Rough figures, taken from calculations and perturbed at random.

In the case of a PtSeS/WSeS van der Waals heterostructure, the CBO (PtSeS relative to WSeS) from approximate r²SCAN+rVV10 with HSE06 band edges is -0.9 eV.
With the approximate r²SCAN+rVV10 with HSE06 band edges functional, the CBO (PtSTe relative to PtTe2) for a PtSTe/PtTe2 van der Waals heterostructure works out to 0.31 eV.
For a ZnPS3/WSe2 van der Waals heterostructure, we find the approximate r²SCAN+rVV10 with HSE06 band edges CBO (ZnPS3 relative to WSe2) to be 0.59 eV.
Q: What is the approximate r²SCAN+rVV10 with HSE06 band edges CBO (MoS2 relative to Mo0.75W0.25Se2) for a MoS2/MoxW1−xSe2 (x = 0.75) van der Waals heterostructure? A: -0.77 eV.
We consider a PbI2/MoxW1−xS2 (x = 0.25) van der Waals heterostructure, for which the approximate r²SCAN+rVV10 with HSE06 band edges CBO (PbI2 relative to Mo0.25W0.75S2) is -0.43 eV.
The predicted CBO (SrFI relative to PtS2) for a SrFI/PtS2 van der Waals heterostructure, using approximate r²SCAN+rVV10 with HSE06 band edges, is 2.50 eV.
